Rough figures, taken from calculations and perturbed at random

gallium(III) nitride, fluorine interstitial next to a substitutional phosphorus impurity at the nitrogen site (F$_{i}$–P$_{N}$) by approximate HSE -> transition level ε(+1/+3) measured from the VBM 0.92 eV
β-gallium(III) oxide, substitutional titanium impurity at the gallium site next to a substitutional lithium impurity at the gallium site (Ti$_{Ga}$–Li$_{Ga}$) by approximate HSE -> binding energy for Fermi level in the middle of the gap (energy released on pairing) 1.35 eV
quartz (silicon dioxide) (P3$_2$21), lithium interstitial next to a substitutional tin impurity at the silicon site (Li$_{i}$–Sn$_{Si}$) by approximate HSE (remark: the host may rearrange around Sn_Si–Li_i(-1)) -> transition level ε(-1/0) measured down from the CBM 2.79 eV
baddeleyite (zirconium dioxide), substitutional silicon impurity at the zirconium site next to a substitutional calcium impurity at the zirconium site (Si$_{Zr}$–Ca$_{Zr}$) by approximate HSE (remark: the host may rearrange around Ca_Zr–Si_Zr(0)) -> transition level ε(-2/0) measured from the VBM 1.79 eV
rhombohedral perovskite LAO, hydrogen interstitial next to the hydrogen interstitial (H$_{i}$–H$_{i}$) by approximate HSE -> binding energy for Fermi level at the valence band maximum (energy released on pairing) 0.21 eV
magnesia, substitutional nitrogen impurity at the oxygen site next to a substitutional boron impurity at the magnesium site (N$_{O}$–B$_{Mg}$) by approximate HSE (remark: B_Mg–N_O(+4) has rearranged away from the named sites; B_Mg–N_O(+4) may not be converged) -> transition level ε(0/+4) measured from the VBM 0.7 eV
silicon, tellurium substitutional next to an indium substitutional (Te$_{Si}$–In$_{Si}$) by approximate HSE -> binding energy for neutral pair from neutral constituents (energy released on pairing) 1.99 eV
α-Al2O3 (R-3c), N on O's site next to Zn on Al's site by approximate HSE (remark: N_O–Zn_Al(+4) may not be converged; the host may rearrange around N_O–Zn_Al(+3)) -> transition level ε(+3/+4) measured from the VBM 0.18 eV
indium(III) phosphide, vacant phosphorus site next to a substitutional nitrogen impurity at the phosphorus site (Va$_{P}$–N$_{P}$) by approximate HSE -> binding energy for neutral pair from neutral constituents (energy released on pairing) 0.37 eV
BN (F-43m), C migration by the vacancy mechanism, zinc-blende, on N's site, paired with a vacancy of N, charge 0 by approximate r²SCAN -> 3D migration barrier 7.21 eV
cubic yttria, substitutional zirconium impurity at the yttrium site next to a substitutional calcium impurity at the yttrium site (Zr$_{Y}$–Ca$_{Y}$) by approximate HSE -> transition level ε(0/+1) measured from the VBM 0.13 eV
gallium(III) phosphide, zirconium interstitial migration, charge state 0, unpaired electrons: 2 by approximate r²SCAN -> 3D migration barrier 1.54 eV
ordered Hf$_{0.5}$Zr$_{0.5}$O$_2$ (Pc), substitutional tungsten impurity at the hafnium site next to a substitutional aluminum impurity at the zirconium site (W$_{Hf}$–Al$_{Zr}$), long-range-ordered alloy by approximate HSE -> binding energy for neutral pair from neutral constituents (energy released on pairing) 2.75 eV
4H-SiC (P63mc), B on Si's site next to Ge on Si's site by approximate HSE (remark: at or just beyond a band edge in HSE06) -> transition level ε(0/+1) measured from the VBM 0.35 eV
2H-WSe2 (P63/mmc), N on Se's site next to Ta on W's site by approximate HSE -> transition level ε(-1/0) measured from the VBM 0.63 eV
zinc(II) oxide, substitutional sodium impurity at the zinc site next to a substitutional copper impurity at the zinc site (Na$_{Zn}$–Cu$_{Zn}$) by approximate HSE (remark: a level of Na_Zn may be missing) -> binding energy for Fermi level at the conduction band minimum (energy released on pairing) -0.05 eV
tetragonal germania, substitutional aluminum impurity at the germanium site next to a substitutional aluminum impurity at the germanium site (Al$_{Ge}$–Al$_{Ge}$) by approximate HSE -> transition level ε(-2/-1) measured from the VBM 0.46 eV
hexagonal lanthana, substitutional nitrogen impurity at the oxygen site next to a substitutional hafnium impurity at the lanthanum site (N$_{O}$–Hf$_{La}$) by approximate HSE (remark: a level of Hf_La–N_O(-1) may be missing) -> transition level ε(-1/0) measured from the VBM 5.18 eV
2H-tungsten disulphide (P6$_3$/mmc), vacant tungsten site next to a substitutional rhenium impurity at the tungsten site (Va$_{W}$–Re$_{W}$) by approximate HSE (remark: Re_W–v_W(-3) may not be converged) -> transition level ε(-3/-2) measured from the VBM 1.42 eV
polar orthorhombic hafnia (Pca2$_1$), interstitial oxygen next to the hydrogen interstitial (O$_{i}$–H$_{i}$) by approximate HSE -> binding energy for neutral pair from neutral constituents (energy released on pairing) 2.87 eV
TaC (Fm-3m), Si migration by the vacancy mechanism, rock-salt, on Ta's site, paired with a vacancy of Ta by approximate r²SCAN (remark: The lowest form has the vacancy as far from the guest as the definition allows, so they may repel, and be kept together only by the definition) -> 3D migration barrier 4.6 eV
wurtzite AlN (P63mc), Hf on Al's site next to O on N's site by approximate HSE -> binding energy for Fermi level at the valence band maximum (energy released on pairing) -0.75 eV
cubic Sc2O3 (Ia-3), vacancy of O next to interstitial H by approximate HSE (remark: the atom fills the vacancy) -> binding energy for neutral pair from neutral constituents (energy released on pairing) 3.22 eV
anatase TiO2 (I41/amd), N on O's site next to N on O's site by approximate HSE (remark: a level of N_O–N_O may be missing) -> binding energy for neutral pair from neutral constituents (energy released on pairing) 1.63 eV